These calculated values have been blurred a little, so none is exact

approximate HSE06 predicts that a Ga–La defect pair (Ga_Al–La_Al) in corundum (Al2O3) has a (0/+1) donor level above the valence band of 0.87 eV.